A fitted model's guesses for materials that may not exist (not first-principles results)

## orthorhombic YGe3(001)/orthorhombic Bi2SiO5(110)
ML-r2SCAN+rVV10 with HSE06 band edges results
remark: this method failed a lab check
φBp: 3.04 eV

## bcc Li(111)/β-Lu2Si2O7(110), coincidence cell 2
ML-r2SCAN+rVV10 with HSE06 band edges results
remark: this method failed a lab check
φBp: 5.66 eV

## bcc Ta(110)/orthorhombic Ag2BaSnSe4(100)
ML-r2SCAN+rVV10 with HSE06 band edges results
remark: this method failed a lab check
φBp: 0.00 eV

## Pnma Pt2Ge3(100) on Cmc21 Si2N2O(100)
ML-r2SCAN+rVV10 with HSE06 band edges results
remark: this method failed a lab check
φBp: 2.49 eV

## cubic ZrN(100)/orthorhombic MgGeN2(100)
ML-r2SCAN+rVV10 with HSE06 band edges results
remark: this method failed a lab check
φBp: 2.48 eV

## Fm-3m TiC(100) on P4mm PbTiO3(100)
ML-r2SCAN+rVV10 with HSE06 band edges results
remark: this method failed a lab check
φBp: 1.92 eV

## bcc Ta(110)/α-SeO2(100)
ML-r2SCAN+rVV10 with HSE06 band edges results
remark: this method failed a lab check
φBp: 2.55 eV

## cubic TiN(100)/cubic Na2S(111)
ML-r2SCAN+rVV10 with HSE06 band edges results
remark: this method failed a lab check
φBp: 2.91 eV

## MAX-phase Zr2InN(0001)/tetragonal LaCuOS(001), coincidence cell 2
ML-r2SCAN+rVV10 with HSE06 band edges results
remark: this method failed a lab check
φBp: 1.55 eV

## cubic VN(100)/orthorhombic Sr2Si(001), coincidence cell 2
ML-r2SCAN+rVV10 with HSE06 band edges results
remark: this method failed a lab check
φBp: 0.15 eV

## orthorhombic SrSn(010)/cubic LiCl(100), coincidence cell 2
ML-r2SCAN+rVV10 with HSE06 band edges results
remark: this method failed a lab check
φBp: 6.09 eV

## tetragonal ZrAl3(001)/cubic LuNiSb(110)
ML-r2SCAN+rVV10 with HSE06 band edges results
remark: this method failed a lab check
φBp: 0.13 eV

## hexagonal VB2(10-12)/cubic CaTe(100)
ML-r2SCAN+rVV10 with HSE06 band edges results
remark: this method failed a lab check
φBp: 1.51 eV

## Fm-3m TiC(100) on I41/amd ScVO4(110)
ML-r2SCAN+rVV10 with HSE06 band edges results
remark: this method failed a lab check
φBp: 3.69 eV

## hexagonal Zr5Al3C(10-10)/cubic CdF2(110), coincidence cell 2
ML-r2SCAN+rVV10 with HSE06 band edges results
remark: this method failed a lab check
φBp: 5.30 eV

## tetragonal CuAl2(211)/rock-salt MgO(100)
ML-r2SCAN+rVV10 with HSE06 band edges results
remark: this method failed a lab check
φBp: 4.00 eV

## orthorhombic Ir3Si4(100)/cubic BeSe(111)A, coincidence cell 3
ML-r2SCAN+rVV10 with HSE06 band edges results
remark: this method failed a lab check
φBp: 1.75 eV

## Im-3m W(110) on I-42m Cu2ZnSiTe4(001)
ML-r2SCAN+rVV10 with HSE06 band edges results
remark: this method failed a lab check
φBp: 0.20 eV

## tetragonal TiAl(101)/cubic Rb2Te(111)
ML-r2SCAN+rVV10 with HSE06 band edges results
remark: this method failed a lab check
φBp: 2.04 eV

## Pm-3m YPd3(100) on Pm-3m BaSnO3(100)
ML-r2SCAN+rVV10 with HSE06 band edges results
remark: this method failed a lab check
φBp: 3.20 eV

## tetragonal TaAs(001)/cubic C(111), coincidence cell 3
ML-r2SCAN+rVV10 with HSE06 band edges results
remark: this method failed a lab check
φBp: 1.06 eV

## cubic TaC(100)/orthorhombic SnS(100)
ML-r2SCAN+rVV10 with HSE06 band edges results
remark: this method failed a lab check
φBp: 1.07 eV

## hexagonal TiB2(0001)/rhombohedral Y6WO12(10-11)
ML-r2SCAN+rVV10 with HSE06 band edges results
remark: this method failed a lab check
φBp: 4.11 eV

## tetragonal Hf3Si2(100)/hexagonal CdS(11-20)
ML-r2SCAN+rVV10 with HSE06 band edges results
remark: this method failed a lab check
φBp: 2.09 eV